Estimated by a model fitted to DFT

InGaZnO₄ [P2/m], Be_In–Oᵢ, ordered mixed crystal; surrogate hybrid DFT (HSE06) (remark: shallow levels aren't counted); acceptor level (0/-1) above Ev: 1.48 eV
bixbyite In2O3 [Ia-3], interstitial Mn next to interstitial O; ML-hybrid DFT (HSE06) (remark: shallow levels aren't counted); triple donor level (+3/+2) above Ev: 1.07 eV
monoclinic HfO₂, Ca_Hf–Kᵢ; estimated hybrid DFT (HSE06) (remark: shallow levels aren't counted); transition level (+1/-1) above Ev: 1.01 eV
rutile SnO₂, Mg_Sn–Fᵢ; estimated hybrid DFT (HSE06) (remark: shallow levels aren't counted); triple acceptor level (-2/-3) above Ev: 2.27 eV
cubic diamond (C), Ba_C–Ge_C; estimated hybrid DFT (HSE06) (remark: shallow levels aren't counted); double donor level (+2/+1) above Ev: 0.86 eV
β-Ga2O3 [C2/m], vacancy of Ga next to interstitial Be; surrogate hybrid DFT (HSE06) (remark: shallow levels aren't counted); double donor level (+2/+1) above Ev: 0.77 eV
wurtzite BeO, Na_Be–Se_O; estimated hybrid DFT (HSE06) (remark: shallow levels aren't counted); donor level (+1/0) above Ev: 2.25 eV
HfZrO₄ [Pc], C_O–S_O, ordered mixed crystal; estimated hybrid DFT (HSE06) (remark: shallow levels aren't counted); transition level (0/-2) above Ev: 3.71 eV